{"compound": "Ag2BiNi3O8", "space_group": "P4332, no. 212", "method": "ML-r²SCAN, quasi-harmonic to first order", "average linear CTE at 300 K (r2SCAN) [10⁻⁶/K]": 7.1}
{"compound": "PtFeWO6", "space_group": "P42nm", "method": "ML-r²SCAN+U", "effective mass of a hole (m*h) [m0]": 13.2}
{"compound": "interface of β-Al1.5In0.25Ga0.25O3 with β-AlxIn1−xGaO3 (x = 0.5) grown on β-Al1.25In0.25Ga0.5O3(010)", "method": "an ML model of a dielectric-dependent hybrid with spin–orbit coupling", "remark": "this method failed a lab check", "CBO (second layer − the first layer) [eV]": -1.12}
{"compound": "Ga2AsP (001) covered by MoIr", "method": "ML-r²SCAN with HSE06 band edges", "remark": "this method failed a lab check", "n-SBH [eV]": 1.01}